What's the ML-estimated bandgap of Ca3.8Ba0.2Ta2O9? It's 5.4 eV.

What's the ML-estimated bulk modulus of AlTlTe2? It's 16 GPa.